Estimates from a network trained on simulations for possibly hypothetical materials:

We ran ML-r²SCAN on Cs3Zn2PdF9 (P-3m1) and found that its valence-band hole effective mass is 2.51 mₑ.